Formula; Symmetry; Case; Theory; Remark; Result
Y3GaSbSe2S; #160; -; ML-DFT-r2SCAN; -; interband imaginary permittivity ε″ at 5 eV 7.68
MgBeZn2O4; #4; -; ML-r2SCAN shifted to the HSE06 gap; -; long-wavelength Δn 0.0137
Hf3MgCoN2; Cmcm; -; ML-DFT-r2SCAN; -; unscreened free-carrier plasma energy ħω_p 2.77 eV
ZnV2NpO6; #146; T = 300 K; ML-r2SCAN+U; -; median MFP of heat-carrying phonons 38 nm
MgAl2SiO6; R3; -; ML-r2SCAN+U; -; estimated smallest direct band-gap energy Eg,dir 6.71 eV
oxygen; #58; -; ML-DFT-r2SCAN; -; vibrational contribution to the free energy at 200 K 84.4 meV/atom
Nb2Cr3Au; #166; -; ML-DFT-r2SCAN; -; solar-weighted absorptance of an optically thick sample 37.7 %
GdRhB; #129; -; ML-DFT-r2SCAN; -; cell volume per atom 16.8 Å³ per atom
Zn3PoGe3Te3Se14; #2; -; ML-r2SCAN+rVV10; -; estimated direct band gap with SOC 1.14 eV
AcAg3Te2S7; #5; -; ML-DFT-HSE06; -; refractive index 2.76
Pt84Hf16 glass (at.%); -; -; ML-DFT-r2SCAN; a learned potential made the glass; average coordination number Z 11.4
thorium oxide selenide; #129; -; ML-DFT-r2SCAN; -; total IR intensity 2711 km/mol